Machine-learning estimates, not calculations

P-4m2 AlInAs2(100) [zincblende (110)] on Fm-3m K2Te(110) by ML-predicted r2SCAN+rVV10 => work per unit area to separate the interface into two free surfaces 0.56 J/m²
trigonal IrGe$_4$(10$\bar{1}$1) on a cubic NbRuSb(100) substrate by ML-predicted r2SCAN+rVV10 (remark: this method failed a lab check: work of separation) => work per unit area to separate the interface into two free surfaces 2.29 J/m²
tetragonal Ta$_5$Si$_3$(211) on a monoclinic PbTi$_3$O$_7$(001) substrate by ML-predicted r2SCAN+rVV10 (remark: this method failed a lab check: work of separation) => work per unit area to separate the interface into two free surfaces 2.09 J/m²
Pm-3m LaSn3(111) on Fm-3m Li2O(111) by ML-predicted r2SCAN+rVV10 (remark: this method failed a lab check: work of separation) => work per unit area to separate the interface into two free surfaces 0.48 J/m²
Cmcm HfSi2(010) on Pm-3m NdZn(111) by ML-predicted r2SCAN+rVV10 => work per unit area to separate the interface into two free surfaces 2.97 J/m²
rhombohedral Ca$_2$PI(10$\bar{1}$4) on a monoclinic Li$_3$TaO$_4$(001) substrate by ML-predicted r2SCAN+rVV10 => work per unit area to separate the interface into two free surfaces 0.86 J/m²
WC-type ZrTe(11$\bar{2}$0) on a cubic Ca(111) substrate by ML-predicted r2SCAN+rVV10 => work per unit area to separate the interface into two free surfaces 1.51 J/m²
Cmmm Nb5B6(010) on Cmc21 WP2(010) by ML-predicted r2SCAN+rVV10 => work per unit area to separate the interface into two free surfaces 3.84 J/m²